Estimates, from a fitted model

Columns: ML-estimated formation energy [eV per atom]; ML-estimated Young's modulus E [gigapascals]; ML-estimated bulk modulus K [GPa]
Nd₂MnS₂O₁₀: -2.59, 97, 84
PtBr2: -0.32, 22.6, 18.6
O₁₅P₈: -2.16, 38.5, 22.0
HfHg: -0.23, 127, 112
Nb2S5: -0.98, 73, 46.4
Pt₃Sn₄: -0.54, 112, 124
LiS₂O₂: -1.36, 30.4, 20.5
Rb₃CrBr₆: -1.65, 16.5, 14.4